Calculated results with some random noise added

Q: What does approximate HSE06 give for Al on In's site next to N on O's site in bixbyite In2O3 (Ia-3) (remark: the host may rearrange around Al_In–N_O(+4))?
A: The binding energy (positive if they attract) (Al_In(0) + N_O(+4) → Al_In–N_O(+4)) is 1.28 eV.

Q: What does approximate HSE06 give for F on O's site next to a vacancy of Zr in monoclinic ZrO2 (remark: F_O–v_Zr can rearrange into a lower defect; v_Zr can rearrange into a lower defect)?
A: The binding energy for F_O(+1) + v_Zr(-4) → F_O–v_Zr(-3) is 1.7 eV.

Task: estimate the approximate HSE06 result for Zr occupying one Ga site paired with S on the O sublattice at nearest-neighbour distance in monoclinic Ga2O3.
Answer: complex binding energy for total charge +1 -0.63 eV

Task: estimate the approximate HSE06 result for the first-neighbour pair formed by Mg at a site normally held by Ga and the F_N substitutional defect in wurtzite GaN (P63mc).
Answer: binding energy (positive if they attract) (Fermi level at the valence band's top) 1.28 eV

Q: What does approximate HSE06 give for a complex of one Ca atom in place of a host Hf atom and an extra H atom between lattice sites at nearest-neighbour separation in monoclinic HfO2 (remark: the host may rearrange around Ca_Hf(0))?
A: The neutral-state association energy is 4.87 eV.

Task: estimate the approximate HSE06 result for Cu on Ga's site next to Mg on Ga's site in zinc-blende GaAs.
Answer: binding energy (positive if they attract) (Cu_Ga(-1) + Mg_Ga(-1) → Cu_Ga–Mg_Ga(-2)) 0.02 eV

Q: What does approximate HSE06 give for F substituting for O paired with an O vacancy in α-quartz SiO2 (P3221) (remark: the host may rearrange around F_O(0))?
A: The neutral-state association energy is 0.79 eV.

Q: What does approximate HSE06 give for substitutional B on the Mg sublattice paired with Ga on the Mg site in rock-salt MgO?
A: The binding energy for E_F pinned at the valence band's top is 0.35 eV.

Q: What does approximate HSE06 give for substitutional Ti on the Al site paired with Si at a site normally held by Al at nearest-neighbour distance in wurtzite AlN?
A: The binding energy of the pair in charge state -1 is 0.32 eV.

Q: What does approximate HSE06 give for substitutional beryllium on the silicon sublattice paired with nitrogen substituting for carbon in 4H-SiC?
A: The binding energy of the pair in charge state 0 is 1.29 eV.

Task: estimate the approximate HSE06 result for substitutional Ga on the Hf site adjacent to a single Mg atom replacing Hf in HfZrO4 (Pc) (an ordered alloy) (remark: the host may rearrange around Ga_Hf–Mg_Hf(+1); the host may rearrange around Mg_Hf(+1); a lower state of Mg_Hf(+1) may be missing).
Answer: fixed-charge binding energy for Ga_Hf(0) + Mg_Hf(+1) → Ga_Hf–Mg_Hf(+1) 0.89 eV

Q: What does approximate HSE06 give for Au occupying one Si site in the first coordination shell of Sb at a site normally held by Si in silicon?
A: The binding energy (positive if they attract) (between neutral defects) is 1.29 eV.